| Crystal | Space group | Theory | Remark | Result |
|---|---|---|---|---|
| film of K₂PtCl₆ (111) on Ba₃Nb₂O₈ (0001) | - | ML-r2SCAN+rVV10 with HSE06 band edges | - | valence band lineup (K₂PtCl₆ measured from Ba₃Nb₂O₈) -1.31 eV |
| Ag₂Tl₂GeSe₄ | P2/c | ML-hybrid DFT (HSE06) | - | estimated bandgap 1.34 eV |
| ZnCdSe (Zn fraction 0.3125)–InGaAs (In fraction 0.625) heterointerface, pseudomorphic on InP(001) | - | ML-HSE06 + SOC | this method failed a lab check | conduction band lineup (In₀.₆₂₅Ga₀.₃₇₅As measured from Zn₀.₃₁₂₅Cd₀.₆₈₇₅Se) -0.21 eV |
| NiAl (110) on top of litharge-type SnO (001) | - | ML-r2SCAN+rVV10 with HSE06 band edges | - | n-type Schottky barrier height -0.28 eV |